Estimated by a model fitted to DFT

According to surrogate HSE06, the Ga_C-Mg_Si pair in 4H-SiC has a stabilization energy of the pair in Ga_C(+1) + Mg_Si(+1) → Ga_C–Mg_Si(+2) of 2.12 eV.

According to ML-predicted HSE06, Se on O's site next to W on Si's site in sinoite (Si2N2O) (remark: shallow levels aren't counted) has a transition level above valence band (+2/+1) of 2.11 eV.

According to ML-estimated HSE06, a single Sc atom replacing Hf with Mn at an interstitial site as its nearest neighbour in HfO2 (space group Pca21) has a binding energy (positive if they attract) (Sc_Hf(-1) + Mn_i(+2) → Sc_Hf–Mn_i(+1)) of 0.72 eV.

At the ML-predicted HSE06 level, the Ge_Al-Re_Al pair in wurtzite AlN shows an energy released by the reaction Ge_Al(+1) + Re_Al(-1) → Ge_Al–Re_Al(0) of 0.65 eV.

According to ML-estimated HSE06, Ti substituting for Ga paired with Te occupying one P site at nearest-neighbour distance in zinc-blende GaP has a Fermi-level-dependent binding energy at the valence band's top of -0.25 eV.

According to ML-r2SCAN, the +3 state of the Cl_N-V_N pair in wurtzite GaN has a hopping barrier for long-range diffusion of 4.02 eV.

At the ML-estimated r2SCAN level, Ge_int in charge state +2 in zircon, ZrSiO4 shows a migration barrier of 0.71 eV.

At the ML-r2SCAN level, Au interstitial with charge -1 in tetragonal ZrO2 shows a migration enthalpy of 1.32 eV.

At the ML-HSE06 level, the C interstitial carrying total charge -1 in GaAs (zinc-blende) shows a migration barrier of 1 eV.

According to surrogate HSE06, Mn on the Ti sublattice with C at an interstitial site as its nearest neighbour in anatase TiO2 has a pair binding energy at total charge +1 of 0.85 eV.

At the ML-estimated r2SCAN level, diffusing Br interstitials with charge +1 in ZnS (space group F-43m) (zinc-blende) shows a hopping barrier for long-range diffusion of 0.61 eV.

According to ML-estimated HSE06, C on O's site next to W on Al's site in θ-Al2O3 (remark: shallow levels aren't counted) has a transition level above valence band (+2/+1) of 2.43 eV.

At the surrogate r2SCAN level, He interstitial in Rh (fcc) shows a diffusion barrier of 0.23 eV.

At the ML-HSE06 level, a nearest-neighbor pair of W in place of one S atom and Te substituting for S in 2H-WS2 (space group P63/mmc) (remark: shallow levels aren't counted) shows a ε(0/-1) measured down from the conduction band edge of 0.3 eV.

According to estimated HSE06, beryllium substituting for boron next to niobium on the boron site in h-BN (space group P63/mmc) has a binding energy of the neutral pair of 3.43 eV.

At the surrogate HSE06 level, the nearest-neighbour pair of substitutional Hf on the Ga site and Ni occupying one Ga site in β-Ga2O3 (space group C2/m) (remark: shallow levels aren't counted) shows a +1/0 thermodynamic level below the CBM of 3.09 eV.

According to estimated HSE06, C on La's site next to Sr on Al's site in rhombohedral LaAlO3 (space group R-3c) has a binding energy for E_F pinned at the valence band's top of 0.93 eV.

At the ML-predicted HSE06 level, La on the Si site paired with a H_i interstitial in β-Si3N4 (remark: shallow levels aren't counted) shows a ε(0/-2) − E_V of 4.23 eV.

At the ML-HSE06 level, the 1NN complex of O at a site normally held by Zr with the Zn-on-Zr substitution in Hf0.5Zr0.5O2 in hafnia's polar orthorhombic form, with Hf and Zr in alternate (001) planes (remark: shallow levels aren't counted) shows a transition level for 0/-1 relative to the VBM of 1.54 eV.

At the ML-predicted r2SCAN level, mobile interstitial Br, q = +3 in La2O3 (hexagonal) shows a rate-limiting migration barrier of 1.51 eV.

According to surrogate r2SCAN, P_int, q = +1 in WSe2 (space group P63/mmc) (bulk 2H) has a migration barrier of 1.08 eV.

At the ML-HSE06 level, the Ba_Sn substitutional defect adjacent to Ge occupying one Sn site in rutile SnO2 shows a pair binding energy (Ba_Sn(+1) + Ge_Sn(+1) → Ba_Sn–Ge_Sn(+2)) of 0.74 eV.

At the ML-predicted HSE06 level, the F_i-N_i complex in fluorite CaF2 shows a binding energy for F_i(-1) + N_i(+1) → F_i–N_i(0) of 1.2 eV.

At the ML-predicted HSE06 level, a complex of carbon on the oxygen site and a sodium interstitial in cubic CeO2 (remark: shallow levels aren't counted) shows a location of ε(0/-1) above the valence band edge of 2.59 eV.